Estimated by a model fitted to DFT

{"formula": "baddeleyite (zirconia)", "case": "substitutional titanium on the zirconium site neighboring cobalt at an interstitial site", "xc": "ML-predicted HSE", "remark": "shallow levels aren't counted", "(+1/0) CTL above the VBM [eV]": 3.42}
{"formula": "alpha-calcium fluoride", "case": "substitutional gallium on the fluorine site neighboring substitutional germanium on the calcium site", "xc": "surrogate HSE", "E_bind (Ga_F^-1 + Ge_Ca^0 → (Ga_F-Ge_Ca)^-1, energy cost of separating the pair) [eV]": 2.27}
{"formula": "hexagonal gallium nitride", "case": "beryllium at an interstitial site neighboring hydrogen at an interstitial site", "xc": "ML-estimated HSE", "E_bind (Be_i^+2 + H_i^-1 → (Be_i-H_i)^+1, energy cost of separating the pair) [eV]": 2.06}
{"formula": "wurtzite aluminum nitride", "sg": "#186", "case": "silver diffusing interstitially, q = +2", "xc": "ML-estimated r²SCAN", "migration barrier [eV]": 1.03}
{"formula": "beta-gallium oxide", "sg": "#12", "case": "substitutional tantalum on the gallium site neighboring substitutional titanium on the gallium site", "xc": "ML-estimated HSE", "E_bind (neutral defects, energy cost of separating the pair) [eV]": 0.08}
{"formula": "wurtzite zinc oxide", "case": "substitutional copper on the zinc site neighboring substitutional copper on the zinc site", "xc": "surrogate HSE", "E_bind (Cu_Zn^0 + Cu_Zn^0 → (Cu_Zn-Cu_Zn)^0, energy cost of separating the pair) [eV]": 0.19}
{"formula": "4H-SiC", "sg": "P63mc", "case": "Sn on Si's site next to interstitial Ni", "xc": "estimated HSE", "remark": "shallow levels aren't counted", "(+1/0) CTL above the VBM [eV]": 1.04}
{"formula": "diamond cubic silicon", "sg": "#227", "case": "germanium–vacancy pair", "xc": "estimated HSE", "E_bind (neutral defects, energy cost of separating the pair) [eV]": 0.43}
{"formula": "bixbyite indium oxide", "case": "substitutional molybdenum on the indium site neighboring lithium at an interstitial site", "xc": "ML-estimated HSE", "remark": "shallow levels aren't counted", "(+3/+2) CTL above the VBM [eV]": 1.99}
{"formula": "diamond (carbon)", "case": "boron on a lattice site neighboring silicon on a lattice site", "xc": "surrogate HSE", "E_bind (B_C^-1 + Si_C^0 + h⁺ → (B_C-Si_C)^0, energy cost of separating the pair) [eV]": 0.29}
{"formula": "zinc-blende ZnS", "case": "substitutional sodium on the zinc site neighboring substitutional sodium on the zinc site", "xc": "surrogate HSE", "remark": "shallow levels aren't counted", "(−1/−2) CTL below the CBM [eV]": 2.91}
{"formula": "2H-WSe2", "sg": "P63/mmc", "case": "P on Se's site next to Sr on W's site", "xc": "ML-predicted HSE", "E_bind (neutral defects, energy cost of separating the pair) [eV]": 0.87}